Estimates from a network trained on simulations for possibly hypothetical materials (not first-principles results):

When Ba2LaAcO6 (space group P-1) is calculated with ML-r2SCAN (remark: without LO-TO splitting), the top optical phonon is 701 cm⁻¹.

We ran ML-r2SCAN+rVV10 on C₁₃H₁₉ClO₃ (space group P1̄, #2) and found that its mean electron mass is 9.0 electron masses.

When Ti₁₆S₃₁ (space group R3m, #160) is calculated with ML-r2SCAN, the shear modulus is 28.8 GPa.

We ran ML-r2SCAN+rVV10 with HSE06 band edges on CoAl(110) deposited on α-cristobalite-structured SiO₂(101) and found that its electron barrier is 3.92 eV.

When the a-Al₂O₃/crystalline HfAlN₂ interface is calculated with ML-r2SCAN (remark: a learned potential made the glass; this method failed a lab check), the effective work function is 3.43 eV.

When Ca₃Fe₂Ge₄ (space group C2/m, #12) is calculated with ML-r2SCAN, the plasma frequency is 1.64 eV.

We ran ML-r2SCAN+rVV10 with HSE06 band edges on a rock-salt LiF(100)/monoclinic In₂Ge₂O₇(010) junction and found that its valence offset (film less substrate) is -2.02 eV.

We ran ML-r2SCAN+U on the tellurium–sulfur anti-site defect pair in Te₄Se₃SO₄ (space group P3̄m1, #164) (charge: 0) and found that its energy to exchange two nearby atoms is 0.64 eV.

When a cubic CdSe(110)/cubic SrO(100) junction, fit 2 is calculated with ML-r2SCAN+rVV10 with HSE06 band edges, the valence offset (film less substrate) is 0.47 eV.

When PrIr3In2 (space group Pnma) is calculated with ML-r2SCAN, the bulk modulus is 150 GPa.

When a neutral arsenic vacancy defect in NiZnAs (space group Pnma, #62) (As-rich) is calculated with ML-r2SCAN+rVV10, the defect formation energy is 1.76 eV.

We ran ML-HSE06 on Mo on O's site in LuTaO4 (space group P2/c) (remark: further charges may be stable) and found that its transition level above valence band (+1/0) is 3.61 eV.

When Ca₈Cd₇As₆Se₆(101) surface (space group Pm, #6) is calculated with ML-r2SCAN+rVV10, the surface energy is 0.72 J/m².

When monolayer GeS supported on Rh(111) is calculated with ML-r2SCAN+rVV10 with HSE06 band edges (remark: this method failed a lab check), the electron barrier is 0.89 eV.

We ran ML-r2SCAN on Ga₂Se₅(310) surface (space group I4/m, #87) and found that its surface energy is 0.24 J/m².

We ran ML-r2SCAN on K₃NaZn₂HPbF₁₁ (space group P1̄, #2) and found that its energy of formation is -2.70 eV per atom.